Estimates, from a fitted model

Columns: ML-estimated formation enthalpy [eV/atom]; ML-estimated thermal conductivity [W m⁻¹ K⁻¹]
Cs2KLaCl6 -2.47, 0.72
SGeO4 -1.54, 4.0
ZrFe -0.19, 46
Zr0.75Hf0.25I2.87 -1.10, 0.72
Pb5Ca2 -0.40, 23
CsHoO2 -3.00, 2.1
ZnC3BrF4 -1.23, 1.4
SbSe -0.23, 1.0